1. Cu3O8SrV2 [#166]: ML-r2SCAN+U (remark: without LO-TO splitting) top optical phonon 846 cm-1
2. Ag2O7Zr [#63]: ML-PBE0 estimated band gap 2.02 eV
3. HfZrMoPd [F-43m], (110) surface: ML-DFT-r2SCAN work function 4.19 eV
4. Ca2MgP6Rh6 [#139]: ML-DFT-r2SCAN estimated band gap 0.00 eV
5. Cd3OSi [#185]: ML-DFT-HSE06 energy of formation -0.37 eV/atom
6. AgAlF6 [C2/m]: ML-r2SCAN+U and HSE06 static permittivity 6.07
7. Ir2O7W [#47]: ML-r2SCAN+rVV10 bulk modulus 258 GPa
8. NaNbO3/LaAl0.5Y0.5O3 on NdGaO3(001): an ML model of a dielectric-dependent hybrid + spin-orbit coupling (remark: this method failed a lab check) hole barrier from the first layer into the second -0.06 eV
9. Ge3Sn [#115], germanium diffusion via vacancies, path: the easiest: ML-r2SCAN on a learned potential's paths migration barrier 0.59 eV
10. CsN4O2Pa3 [#82], oxygen diffusion via vacancies, ion charge: -2, path: the easiest: ML-HSE06 on a learned potential's paths migration barrier 1.32 eV
11. AgCa2InS4 [I-42m], In on Ca's site: ML-DFT-HSE06 (remark: further charges may be stable) transition level above valence band (+1/0) 2.17 eV
12. Eu2NiGe2O7 [P-421m]: ML-DFT-HSE06 electronic permittivity 3.51